# Surrogate-model predictions (not first-principles results)

| compound | theory | remark | result |
|---|---|---|---|
| NaTaO3/LaAl0.25Sc0.75O3 on PbTiO3(001) | an ML model of a dielectric-dependent hybrid + spin-orbit coupling | this method failed a lab check | conduction band lineup (LaAl$_{0.25}$Sc$_{0.75}$O$_{3}$ measured from NaTaO$_{3}$) 2.24 eV |
| Sr$_{0.5}$Pb$_{0.5}$ZrO$_{3}$/sodium antimonate interface grown on PbHfO$_{3}$(001) | an ML model of a dielectric-dependent hybrid + spin-orbit coupling | this method failed a lab check | conduction band lineup (NaSbO$_{3}$ measured from Sr$_{0.5}$Pb$_{0.5}$ZrO$_{3}$) -3.09 eV |
| β-AlIn$_{0.25}$Ga$_{0.75}$O$_{3}$/β-AlGaO$_{3}$ interface grown on β-Al$_{0.75}$Ga$_{1.25}$O$_{3}$($\bar{2}$01) | an ML model of a dielectric-dependent hybrid + spin-orbit coupling | this method failed a lab check | conduction band lineup (β-AlGaO$_{3}$ measured from β-AlIn$_{0.25}$Ga$_{0.75}$O$_{3}$) 0.25 eV |
| Ba$_{0.5}$Pb$_{0.5}$ZrO$_{3}$/barium stannate interface grown on BaTiO$_{3}$(001) | an ML model of a dielectric-dependent hybrid + spin-orbit coupling | this method failed a lab check | conduction band lineup (BaSnO$_{3}$ measured from Ba$_{0.5}$Pb$_{0.5}$ZrO$_{3}$) -1.76 eV |
| lead metastannate/bismuth scandate interface grown on SrTiO$_{3}$(001) | an ML model of a dielectric-dependent hybrid + spin-orbit coupling | this method failed a lab check | conduction band lineup (BiScO$_{3}$ measured from PbSnO$_{3}$) 0.71 eV |
| β-Al0.75In0.25GaO3/β-Al0.75In0.5Ga0.75O3 on β-AlGaO3(−201) | an ML model of a dielectric-dependent hybrid + spin-orbit coupling | this method failed a lab check | conduction band lineup (β-Al$_{0.75}$In$_{0.5}$Ga$_{0.75}$O$_{3}$ measured from β-Al$_{0.75}$In$_{0.25}$GaO$_{3}$) -0.38 eV |
| β-Al$_{1.25}$In$_{0.25}$Ga$_{0.5}$O$_{3}$/β-AlIn$_{0.5}$Ga$_{0.5}$O$_{3}$ interface grown on β-Al$_{0.75}$In$_{0.25}$GaO$_{3}$($\bar{2}$01) | an ML model of a dielectric-dependent hybrid + spin-orbit coupling | this method failed a lab check | conduction band lineup (β-AlIn$_{0.5}$Ga$_{0.5}$O$_{3}$ measured from β-Al$_{1.25}$In$_{0.25}$Ga$_{0.5}$O$_{3}$) -0.45 eV |
| PbSn0.25Ti0.75O3/LaScO3 on SrTiO3(001) | an ML model of a dielectric-dependent hybrid + spin-orbit coupling | this method failed a lab check | conduction band lineup (LaScO$_{3}$ measured from PbSn$_{0.25}$Ti$_{0.75}$O$_{3}$) 2.79 eV |